These calculated values have been blurred a little, so none is exact.

Within the approximate r2SCAN (VASP, on a learned potential's structure, cutoff ev: 450, grain ang: 16, mesh ang: 48, relaxed ang: 10) approximation, the GB segregation energy E_seg per defect for a Σ11(113) grain boundary in Ir with H in hole 1 takes the value about -0.57 eV.
The predicted GB segregation energy E_seg per defect for a (10-12) Ru GB with C solute in interstitial void 1, using approximate DFT (r2SCAN), is about -0.30 eV.
For a (10-15) grain boundary in Ru with C in hole 1 and O for its tight atom, we find the approximate DFT (r2SCAN) GB segregation energy E_seg per defect to be -1.55 eV.
Using approximate r2SCAN (Ansatz, on a learned potential's structure, mesh ang: 32), we find that the GB segregation energy E_seg per defect for a (11-24) Ru GB with C solute in interstitial void 3 is -0.58 eV.
The value we adopt for the approximate r2SCAN (VASP, on a learned potential's structure, cutoff ev: 450, grain ang: 16, mesh ang: 48, relaxed ang: 10) GB segregation energy E_seg per defect of Ir Σ11(113) with H_i at GB site 1 is -0.45 eV.
The table lists the approximate r2SCAN (Ansatz, on a learned potential's structure, mesh ang: 24) GB segregation energy E_seg per defect for a Σ3(112) W GB with N inserted in cavity 1 as about -1.65 eV.
With the approximate r2SCAN (Ansatz, on a learned potential's structure, mesh ang: 32) functional, the GB segregation energy E_seg per defect for a Σ5(310) Cu grain boundary with O at interstitial site 1 and S at the loose substitutional site works out to about -0.68 eV.
For a (20-21) Ru GB with O solute in interstitial void 2, the GB segregation energy E_seg per defect expected from approximate DFT (r2SCAN) is about -0.95 eV.
System: a (10-13) grain boundary in ruthenium with sulfur replacing the host atom at the more open site; functional: approximate LDA (Quantum ESPRESSO, on a learned potential's structure, mesh ang: 32); GB segregation energy E_seg per defect: about -0.55 eV.
If approximate r2SCAN (VASP, on a learned potential's structure, cutoff ev: 450, mesh ang: 32, semicore: True) is used for the S-doped Mo Σ5(310) grain boundary (substitution at the loose site), the resulting GB segregation energy E_seg per defect is about -2.80 eV.
[approximate DFT (r2SCAN)] The GB segregation energy E_seg per defect for a Σ11(332) grain boundary in Cu with O in hole 1 and S for its tight atom is -0.75 eV.
Evaluating the GB segregation energy E_seg per defect for a (10-14) Ru GB with O solute in interstitial void 1 with approximate r2SCAN (Ansatz, on a learned potential's structure, grain ang: 14, mesh ang: 32, relaxed ang: 10) gives -2.80 eV.
For reference, the approximate r2SCAN (Ansatz, on a learned potential's structure, mesh ang: 32) GB segregation energy E_seg per defect for the Ru (10-11) GB with interstitial O (site 1, 2× supercell) is -0.87 eV.
The approximate DFT (r2SCAN) prediction for the GB segregation energy E_seg per defect of a Σ9(221) grain boundary in Cu with C in hole 1 and C in hole 3 and C for its roomy atom and C for its tight atom is about -0.73 eV.
